formula	symmetry	case	method	remark	IP [eV]
Cs2CuF5	P4/mmm	(103) surface	ML-r2SCAN	-	6.75
tetragonal MnV2O4	I4_1/amd, #141	(110) surface	ML-r2SCAN	-	3.73
trigonal Y3Al5GeO14	P321, #150	(10-10) surface	ML-r2SCAN	-	6.69
orthorhombic LiRhZrO4	Imma, #74	(110) surface	ML-r2SCAN	-	4.58
orthorhombic Li5BO4	Pmmn, #59	(201) surface	ML-r2SCAN	-	4.53
trigonal Pd(NO3)2	P-3, #147	(0001) surface	ML-r²SCAN+D4	-	6.73
LiYO2	R-3m	(0001) surface	ML-r2SCAN	-	4.73
orthorhombic MgScRhO4	Imma, #74	(001) surface	ML-r2SCAN	-	4.44
Fr7RbCa4Si4Te16	P-3m1	(0001) surface	ML-r²SCAN+rVV10	-	3.40
orthorhombic AgScZrSe4	Imma, #74	(103) surface	ML-r²SCAN+rVV10	-	5.58
monoclinic TaNbSnO6	P2/c, #13	(11-1) surface	ML-r2SCAN	-	6.46
orthorhombic Na2GeP2	Ibam, #72	(110) surface	ML-r2SCAN	-	3.05
rhombohedral AuAlS2	R-3m, #166	(11-20) surface	ML-r²SCAN+rVV10	-	6.09
monoclinic GaAlSiO5	P2_1/c, #14	(102) surface	ML-r2SCAN	-	7.63
KY2AgO4	P-3m1	(01-12) surface	ML-r2SCAN	-	4.37
monoclinic Ag2B4O7	C2, #5	(10-1) surface	ML-r2SCAN	-	5.98
monoclinic Ca6NdHf2Th4P17	C2/m, #12	(010) surface	ML-r2SCAN	4f levels left out	3.92
orthorhombic Cd3Te2Se	Imm2, #44	(010) surface	ML-r2SCAN	-	5.66
triclinic CNS2F5	P-1, #2	(001) surface	ML-r²SCAN+rVV10	-	7.38
monoclinic Sb2TeS2	C2/m, #12	(20-1) surface	ML-r²SCAN+rVV10	-	5.21
tetragonal InAlP2	I-42d, #122	(110) surface	ML-r²SCAN+rVV10	-	5.79
rhombohedral AgNO3	R-3c, #167	(10-14) surface	ML-r²SCAN+rVV10	-	6.33
monoclinic Sr2AlPN4	P2_1/m, #11	(113) surface	ML-r2SCAN	-	3.10
orthorhombic Li5BS4	Pmmn, #59	(011) surface	ML-r2SCAN	-	5.25
monoclinic CsBa2Pa3Ge2O12	P2_1/c, #14	(110) surface	ML-r²SCAN+rVV10	-	4.23
monoclinic BaSe2S	P2_1, #4	(102) surface	ML-r²SCAN+rVV10	-	4.68
trippkeite (CuAs2O4)	-	(110) surface	ML-r²SCAN+U	-	6.42
triclinic InZr2TaO8	P-1, #2	(1-10) surface	ML-r2SCAN	-	7.21
tetragonal RbFeTe2	I-42d, #122	(110) surface	ML-r²SCAN+rVV10	-	4.45
orthorhombic AgIn5S8	Cmc2_1, #36	(100) surface	ML-r²SCAN+rVV10	-	6.07
cubic K4PbU3O12	Im-3m, #229	(321) surface	ML-r2SCAN	-	4.61
BaMn2O3	Imm2	(100) surface	ML-r2SCAN	-	2.94